Ti$_2$Nb$_7$GaSiB$_2$ [P4/mbm, no. 127]; ML-r2SCAN meta-GGA; predicted E$_g$: 0.00 eV
MoRhNi [Imm2, no. 44]; ML-r2SCAN meta-GGA; predicted E$_g$: 0.00 eV
Cr$_2$C$_3$S$_3$N$_3$ [R$\bar{3}$c, no. 167]; ML-r2SCAN meta-GGA; m$_e$*: 3.0 m_0
AgMgF$_6$ [P$\bar{1}$, no. 2]; ML-HSE06 hybrid DFT; electronic part of the relative permittivity (ε$_{el}$): 3.24
InGaAs (87.5% In)/GaAsSb (75% Sb) heterojunction grown on InP(001); ML-HSE06 with spin–orbit coupling (remark: this method failed a lab check); electron barrier from the first layer into the second layer: 0.78 eV
Sr$_2$ZnRuO$_6$ [P2$_1$/c, no. 14], (1 1 0) surface; ML-r2SCAN meta-GGA; E$_{surf}$: 0.94 J/m²
YGe/SiGe(100) Schottky junction; ML-r2SCAN meta-GGA; γ$_{int}$: 0.75 J/m²
Zn$_2$MoO$_5$ [C2, no. 5]; ML-HSE06 hybrid DFT; predicted E$_g$: 3.44 eV
AgAlTi2O6 [C2/m]; ML-r2SCAN meta-GGA; m$_e$*: 2.72 m_0
Ce(111)/Sb$_2$O$_3$(100) interface; ML-r2SCAN+rVV10 (remark: this method failed a lab check); work of separation: 1.01 J/m²
ordered In$_{0.125}$Ga$_{0.875}$Sb [F$\bar{4}$3m, no. 216]; ML-r2SCAN+rVV10; predicted E$_g$: 0.25 eV
UGaTe [I4/mmm, no. 139]; ML-HSE06 hybrid DFT; predicted E$_g$: 0.00 eV